# Neural-network predictions for real and hypothetical materials

When Ba2La2ZnSnS8 (P-1) is calculated with ML-DFT (r2SCAN), the predicted gap slope with log volume is 1.19 eV.
When Na6Au2(CO3)4(SO4) (Fddd) is calculated with ML-r²SCAN+U, the predicted gap slope with log volume is -0.36 eV.
We ran ML-r²SCAN+rVV10 on Ti2AuS10 (P21212) and found that its predicted gap slope with log volume is 0.92 eV.
We ran ML-DFT (r2SCAN) on PbAl2S3 (P-31m) and found that its predicted gap slope with log volume is 2.28 eV.
When CaBiO(BO3) (P2_1/c) is calculated with ML-DFT (r2SCAN), the predicted gap slope with log volume is -0.30 eV.
When CaCo2Mn4O12 (C2) is calculated with ML-r²SCAN+U+rVV10, the predicted gap slope with log volume is 0.51 eV.
When Zn2HgCdSe4 (I-42m) is calculated with ML-r²SCAN+rVV10, the predicted gap slope with log volume is -2.68 eV.
We ran ML-r²SCAN+U on MgMnTeO6 (P-31c) and found that its predicted gap slope with log volume is -1.67 eV.
We ran ML-r²SCAN+U on Sr14Mn7VMo7O43 (I4/mmm) and found that its predicted gap slope with log volume is 3.57 eV.
When Cs2MoO3(SeO3) (Pnma) is calculated with ML-DFT (r2SCAN), the predicted gap slope with log volume is 0.48 eV.
When Ca2GdSbO6 (R-3) is calculated with ML-DFT (r2SCAN), the predicted gap slope with log volume is -7.31 eV.
When Lu6TcO12 (R-3) is calculated with ML-DFT (r2SCAN), the predicted gap slope with log volume is 0.93 eV.
When Cu2TiSi4O12 (C2/m) is calculated with ML-r²SCAN+U, the predicted gap slope with log volume is 0.34 eV.
When SrAl2Se4 (I422) is calculated with ML-r²SCAN+rVV10, the predicted gap slope with log volume is 0.24 eV.
When Eu2W4O15 (P-1) is calculated with ML-DFT (r2SCAN), the predicted gap slope with log volume is -2.26 eV.
When HfOS (P2_13) is calculated with ML-DFT (r2SCAN), the predicted gap slope with log volume is 0.90 eV.
When Sc6MoO12 (R-3) is calculated with ML-DFT (r2SCAN), the predicted gap slope with log volume is 0.21 eV.
We ran ML-r²SCAN+U on Mn3WO8 (P1) and found that its predicted gap slope with log volume is 3.13 eV.
We ran ML-DFT (r2SCAN) on Na2MgH4 (I4/mmm) and found that its predicted gap slope with log volume is -2.70 eV.
When Ca2In2Se5 (P-3m1) is calculated with ML-r²SCAN+rVV10, the predicted gap slope with log volume is -1.91 eV.
We ran ML-DFT (r2SCAN) on KEuSb4O12 (P21) and found that its predicted gap slope with log volume is -2.87 eV.
We ran ML-DFT (r2SCAN) on NaGaAs2O7 (C2) and found that its predicted gap slope with log volume is -7.01 eV.
We ran ML-DFT (r2SCAN) on Ag2CaO4 (I4_1/a) and found that its predicted gap slope with log volume is -1.33 eV.
We ran ML-DFT (r2SCAN) on Ba16ScB7N16F8 (P2_1) and found that its predicted gap slope with log volume is -1.73 eV.
When YGaO3 (Pnma) is calculated with ML-DFT (r2SCAN), the predicted gap slope with log volume is -11.00 eV.
When Na2SeO3 (P42_12) is calculated with ML-DFT (r2SCAN), the predicted gap slope with log volume is 0.66 eV.
When Ca2YSbO6 (P2_1/c) is calculated with ML-DFT (r2SCAN), the predicted gap slope with log volume is -7.81 eV.
When AgNbF6 (P42/mcm) is calculated with ML-DFT (r2SCAN), the predicted gap slope with log volume is 3.95 eV.
When ScTa2Sn2BO12 (C2/c) is calculated with ML-DFT (r2SCAN), the predicted gap slope with log volume is -5.66 eV.
We ran ML-r²SCAN+rVV10 on Rb2Mg6Sb5HO (I4/mcm) and found that its predicted gap slope with log volume is 0.11 eV.
When Al15Si8BiSe8 (C2) is calculated with ML-DFT (r2SCAN), the predicted gap slope with log volume is 1.06 eV.
We ran ML-r²SCAN+rVV10 on Ba2BiInTe5 (P2_1) and found that its predicted gap slope with log volume is 0.87 eV.